Zr7AlCu8S16 (C2/m) / ML-DFT-HSE06 / estimated energy gap: 0.00 eV
V4Mo (I4/m), (121) surface / ML-DFT-r2SCAN / workfunction: 4.75 eV
KNb2Fe4P4 (001) surface (I4/mmm) / ML-RPBE / DFT (RPBE) adsorption energy for N*: 0.64 eV
Fe4Pd3Pt2 (P1) / ML-DFT-PBEsol / bulk resistivity at room temperature: 9.1 μΩ·cm
LiBa8Cu3(AsO4)7(SO4) (P1) / ML-DFT-HSE06 / estimated energy gap: 3.57 eV
a-La0.53Ta0.32Si0.1Ti0.05O1.895 / ML-DFT-r2SCAN (remark: a learned potential made the glass) / estimated Eg (with band tails): 3.97 eV
In0.125Ga0.875As0.6875P0.3125/AlSb0.125As0.875 heterojunction, pseudomorphic on InAs(001) / ML-HSE06 with spin–orbit coupling (remark: this method failed a lab check) / ΔEc (AlAs0.875Sb0.125 relative to In0.125Ga0.875As0.6875P0.3125): 0.54 eV
Y3Ga5Ge2Pt4 (P-3m1) / ML-DFT-r2SCAN / unscreened plasma frequency: 4.49 eV
ErPt2/CdZnTe2 (001) Schottky junction / ML-DFT-r2SCAN / specific interfacial energy: 0.40 J/m^2
AgCPH2O2 (P212121) / ML-DFT-HSE06 / estimated energy gap: 4.23 eV
ZnNb4S8 (P63mc) / ML-DFT-r2SCAN / bulk elastic modulus: 77 GPa
BaSr3Au3 (Cmcm) / ML-DFT-r2SCAN / unscreened plasma frequency: 2.43 eV
Mn2O3(TeO4)2 (C2/c), I incorporated on the O sublattice / ML-r2SCAN with HSE06 band edges (remark: further charges may be stable) / transition level ε(0/-) measured from the VBM: 2.15 eV
Hf6CCl12 (R-3) / ML-DFT-r2SCAN / εs: 8.9
CaZrO3 (100) on a hexagonal MoS2 (0001) substrate / ML-r2SCAN+rVV10 with HSE06 band edges / ΔEv (CaZrO3 relative to MoS2): -1.72 eV
Zn2Pd8Se (Immm) / ML-DFT-r2SCAN / unscreened plasma frequency: 3.53 eV
BaScHfBiS6 (Pc) / ML-HSEsol / estimated energy gap: 2.24 eV
F-43m ZnTe(110) on R-3c MgCO3(10-14) / ML-r2SCAN+rVV10 with HSE06 band edges / ΔEv (ZnTe relative to MgCO3): 3.60 eV
Ba3SnC2O8 (P212121) / ML-DFT-r2SCAN / hole eff. mass: 5.6 m0
Be (0001) bonded to Li3PO4 (110) / ML-r2SCAN+rVV10 with HSE06 band edges / Schottky barrier to the conduction band: 5.24 eV
SrGe0.25Sn0.75O3/CaSnO3 heterojunction, pseudomorphic on K0.5Ag0.5Ta0.75Sb0.25O3(001) / an ML model of a dielectric-dependent hybrid with spin–orbit coupling (remark: this method failed a lab check) / ΔEv (SrSn0.75Ge0.25O3 relative to CaSnO3): 0.29 eV
KTl2Ge17 (Fd-3m) / ML-DFT-r2SCAN / estimated energy gap: 0.00 eV
zinc gallate (ZnGa2O4) (Imma), Pd incorporated on the Ga sublattice / ML-r2SCAN with HSE06 band edges (remark: further charges may be stable) / transition level ε(0/-) measured from the VBM: 2.95 eV
amorphous Te26Sb18Se56 / ML-r2SCAN+D3 (remark: a learned potential made the glass) / estimated energy gap excluding band tails: 1.05 eV
Al3Sc (111) bonded to YAlO3 (001) / ML-r2SCAN+rVV10 (remark: this method failed a lab check) / work of separation: 1.43 J/m^2
amorphous Si75Ta25 oxynitride with 34% N / ML-DFT-r2SCAN (remark: a learned potential made the glass) / ΔEf: -2.17 eV per atom
C12H18Cl2 (P21/c) / ML-r2SCAN+rVV10 / me*: 3.2 m0
C19H13Br2N3O2 (C2/c) / ML-DFT-HSE06 / estimated energy gap: 3.48 eV
Ba8SrZn7Ga16Co8 (P4/mmm) / ML-r2SCAN+rVV10 / modulus of rigidity: 28.2 GPa
Ge/Si0.78125Ge0.125Sn0.09375 heterojunction, pseudomorphic on Ge(001) / ML-HSE06 with spin–orbit coupling (remark: this method failed a lab check) / ΔEv (Ge relative to Si0.78125Ge0.125Sn0.09375): 0.38 eV
LaNiAl11 (30-1) surface (C2/m) / ML-DFT-r2SCAN / workfunction: 4.01 eV
Cm ScAl3N4(010) [wurtzite (11-20)] on Fd-3m Ge(100) / ML-r2SCAN+rVV10 with HSE06 band edges / ΔEv (ScAl3N4 relative to Ge): -2.88 eV